## BaSrCd6F16 (R-3)
ML-r2SCAN results
hole effective mass: 9 m_0

## Cs4Au6S5 (P31m)
ML-r2SCAN+rVV10 results
hole effective mass: 6 m_0

## VGd₂O₅ (Pnma)
ML-r2SCAN+U results
hole effective mass: 8 m_0

## Np2Sc2PbS8 (P21)
ML-r2SCAN results
hole effective mass: 6 m_0

## Fe₇TcAs₈O₃₂ (Pm)
ML-r2SCAN+U results
hole effective mass: 12 m_0

## Nb₂RbPO₁₀ (C2/c)
ML-r2SCAN results
hole effective mass: 9 m_0

## Mo₅LaAs₆O₂₇ (P1)
ML-r2SCAN+U results
hole effective mass: 11 m_0

## BaCsBr₃ (R3c)
ML-r2SCAN+rVV10 results
hole effective mass: 6 m_0